Approximate values from a learned model for known or invented materials (not first-principles results).

ML-HSE06 predicts that tetragonal silver vanadium fluoride AgVF₆ (space group #132) has an estimated band gap of 2.53 eV. ML-HSE06 predicts that monoclinic Ba₂P₂O₇ (space group #12) has an estimated band gap of 6.28 eV. ML-GW (G0W0 from HSE06) predicts that La2Zn4SiBN7 (space group P-1) has an estimated band gap of 3.31 eV. ML-HSE06 predicts that rhombohedral CdReON₂H (space group #160) has an estimated band gap of 1.51 eV. ML-HSE06 gives monoclinic ZrB₁₂H₁₂ (space group #15) an estimated band gap of 1.14 eV. ML-HSE06 gives triclinic C₁₇H₁₅N₇O (space group #2) an estimated band gap of 3.64 eV. ML-HSE06 gives monoclinic magnesium aluminum hydride MgAl₂H₈ (space group #15) an estimated band gap of 5.39 eV. ML-HSE06 predicts that Sr2ZrSiO6 (space group Fm-3m) has an estimated band gap of 5.48 eV. ML-HSE06 predicts that MgMn3Si2O6F4 (space group R3m) has an estimated band gap of 4.24 eV. ML-HSE06 gives triclinic tantalum aluminum gallium oxide Ta₂AlGa₃O₁₀ (space group #1) an estimated band gap of 3.28 eV. ML-DD-RSH-CAM with spin-orbit coupling gives Cs2GeSe3O12 (space group R-3m) an estimated band gap of 4.95 eV. ML-HSE06 gives tetragonal Ca-Mg-Zr-Al compound CaMgZrAl (space group #107) an estimated band gap of 0.00 eV. ML-G0W0 with spin-orbit coupling gives LiAl2GaSb2Te2 (space group P-4m2) an estimated band gap of 1.77 eV. ML-HSE06 predicts that monoclinic Ba₁₀Gd₂Lu₃Cu₁₅O₃₅ (space group #10) has an estimated band gap of 0.00 eV. ML-HSE06 gives tetragonal potassium manganese fluoride K₄Mn₃F₁₀ (space group #139) an estimated band gap of 5.05 eV. ML-HSE06 predicts that triclinic BaMg₃O₂F₁₄ (space group #2) has an estimated band gap of 3.32 eV. ML-GW (G0W0 from r2SCAN) predicts that hexagonal Zn₄Cd₈Te₉O₃ (space group #190) has an estimated band gap of 1.07 eV. ML-HSEsol gives rhombohedral Te₉PtSe₂O₉ (space group #146) an estimated band gap of 1.72 eV. ML-HSE06 predicts that hexagonal potassium thorium hydride K₂ThH₆ (space group #189) has an estimated band gap of 3.79 eV. ML-HSE06 gives Ag2Bi3H5Au30 (space group Cm) an estimated band gap of 0.00 eV. ML-HSE06 gives Cs4Hg2GeSiTe8 (space group Cc) an estimated band gap of 1.42 eV. ML-DD-RSH-CAM with spin-orbit coupling gives triclinic BaZr₃BeAl₂N₂O₈ (space group #2) an estimated band gap of 5.06 eV. ML-HSE06 predicts that rhombohedral zinc indium aluminum oxide Zn₃InAlO₆ (space group #160) has an estimated band gap of 3.04 eV. ML-HSE06 predicts that orthorhombic MgSb₂S₄ (space group #62) has an estimated band gap of 2.00 eV.